Throughout this document, values are a machine-learned model's estimates of what the named functional would produce, not calculations or measurements. Some random noise has been added.

With ML-predicted HSE06 hybrid DFT, the binding energy (positive if they attract) (between neutral defects) for the Mn-O pair (Mnᵢ–Oᵢ) in rutile titanium dioxide is 2.6 eV.
The value we adopt for the ML-predicted HSE06 hybrid DFT association energy (neutral defects, positive if bound) of a Cu interstitial defect next to a Cl interstitial defect in tetragonal GeO$_{2}$ is 2.2 eV.
System: the Fe$_{\mathrm{i}}$–C$_{\mathrm{O}}$ complex in rutile GeO$_{2}$; functional: ML-predicted HSE06 hybrid DFT; binding energy (positive if they attract) (between neutral defects): 3.33 eV.
Q: What is the ML-predicted HSE06 hybrid DFT defect-defect binding energy for an extra C atom on the monolayer next to a single La atom replacing Mo in MoS₂ monolayer (remark: all defects neutral)? A: about 0.3 eV.
For the As_{S}–Ag_{i} complex in zincblende zinc sulfide (F-43m), we find the ML-predicted HSE06 hybrid DFT complex binding energy (positive if bound) for neutral defects to be 3.5 eV.
In ML-predicted HSE06 hybrid DFT, the complex binding energy (neutral defects, positive means attraction) associated with the F<sub>O</sub>-C<sub>i</sub> associate in ceria (CeO<sub>2</sub>) is 1.9 eV.
